Neural-network predictions for possibly hypothetical materials (not simulated directly):

We ran ML-r²SCAN on AuScO in P4/nmm and found that its interband ε2 (0.5 eV) is 7.7.
We ran ML-r²SCAN on MoRh$_{2}$Cu in I$\bar{4}$m2 and found that its interband ε2 (0.5 eV) is 38.6.
When ScZr$_{4}$N$_{2}$O in P$\bar{6}$m2 is calculated with ML-r²SCAN, the interband ε2 (0.5 eV) is 41.0.
We ran ML-r²SCAN on Y$_{3}$Mg$_{3}$Ir$_{2}$In in P$\bar{6}$2m and found that its interband ε2 (0.5 eV) is 67.
When HfTe$_{9}$Al$_{2}$ in P4/mmm is calculated with ML-r²SCAN, the interband ε2 (0.5 eV) is 29.1.
We ran ML-r²SCAN on YAgAu$_{2}$Ga$_{2}$ in C2/m and found that its interband ε2 (0.5 eV) is 70.
We ran ML-r²SCAN+rVV10 on Ir2PdAu3Sb4 in P-4m2 and found that its interband ε2 (0.5 eV) is 66.
When AlZn$_{8}$Fe$_{2}$Ni in F$\bar{4}$3m is calculated with ML-r²SCAN, the interband ε2 (0.5 eV) is 66.
When Pd2CuSb in Fm-3m is calculated with ML-r²SCAN, the interband ε2 (0.5 eV) is 33.2.
We ran ML-r²SCAN on Ba$_{4}$Mg$_{3}$Mn in P4/mmm and found that its interband ε2 (0.5 eV) is 55.
We ran ML-r²SCAN on Ni$_{3}$CaMg$_{4}$ in P4/mmm and found that its interband ε2 (0.5 eV) is 73.
We ran ML-r²SCAN on Ru$_{6}$MoSb$_{2}$ in P$\bar{6}$2m and found that its interband ε2 (0.5 eV) is 59.
When Zr$_{6}$Cu$_{16}$Ge$_{7}$ in Fm$\bar{3}$m is calculated with ML-r²SCAN, the interband ε2 (0.5 eV) is 66.
When Ca$_{5}$Cu$_{2}$In in P222 is calculated with ML-r²SCAN, the interband ε2 (0.5 eV) is 81.
When AuBi$_{2}$F in Cm is calculated with ML-r²SCAN+rVV10, the interband ε2 (0.5 eV) is 18.3.
We ran ML-r²SCAN on Sc$_{2}$CuAl$_{5}$ in Cmcm and found that its interband ε2 (0.5 eV) is 77.